{"compound": "monoclinic KNp6Se5", "space_group": "C2/m, #12", "method": "ML-r2SCAN+rVV10", "elastic tensor component C13 [GPa]": 43}
{"compound": "monoclinic MgNi6Y3", "space_group": "P21/m, #11", "method": "ML-r2SCAN", "magnetic moment [μB/atom]": 0.001}
{"compound": "tetragonal CuNi2Pt2", "space_group": "P4/mbm, #127", "method": "ML-r2SCAN", "Q_LSP (−ε′/ε″) at 633 nm": 0.61}
{"compound": "monoclinic Ag2Al2As2SSe6", "space_group": "P21, #4", "method": "ML-r2SCAN+SOC", "conduction-band spin-splitting constant α [eV Å]": 0.1141}